Task: estimate the ML-r²SCAN with HSE06's shift result for amorphous Hf oxynitride with 18% N (remark: a learned potential made the glass; this method failed a lab check).
Answer: predicted Tauc gap energy ET 4.0 eV

Q: What does ML-r²SCAN give for Sr3Ta2O7 (I4/mmm)?
A: The modulus of rigidity (G) is 78 GPa.

Q: What does ML-HSE06 give for rhombohedral Sc2O3 (0001) (R-3) (from the bulk band edges)?
A: The E_vac − E_VBM is 5.5 eV.

Task: estimate the ML-r²SCAN result for monoclinic CaCdGe2O6 (C2/c) (at a temperature of 300 K).
Answer: phonon thermal conductivity of the isotopically pure crystal 4 W/mK

Task: estimate the ML-r²SCAN result for Y2ScInO6 (P21/c).
Answer: average electron effective mass 0.7 m_0

Task: estimate the ML-r²SCAN result for orthorhombic Ca2Ir2Hg (Immm).
Answer: electron-phonon resistivity at 300 K 18 uOhm cm

Task: estimate the ML-r²SCAN result for tetragonal CdBeSe2 (110) (I-42d).
Answer: E_vac − E_VBM 6.1 eV

Task: estimate the ML-r²SCAN with HSE06 band edges result for Te on Sm's site in CsSm5Te8 (C2/m) (in the growth that favours it most) (remark: further charges may be stable).
Answer: formation energy for EF in the middle of the band gap 1.5 eV

Q: What does ML-r²SCAN give for trigonal Y2In12CuPt21 (P3m1)?
A: The predicted bandgap is 0.0 eV.

Q: What does ML-r²SCAN+U give for triclinic Ti6FeAsO12 (P-1)?
A: The average electron effective mass is 6 m_0.

Task: estimate the ML-r²SCAN result for cubic Sr4Mg3Al9Rh4 (Pm-3m).
Answer: plasma frequency 2.7 eV

Task: estimate the ML-r²SCAN with HSE06 band edges result for Sr on Ca's site in Ca4Ta2O9 (P21/c) (in the growth that favours it most) (remark: further charges may be stable).
Answer: formation energy for EF in the middle of the band gap 0.1 eV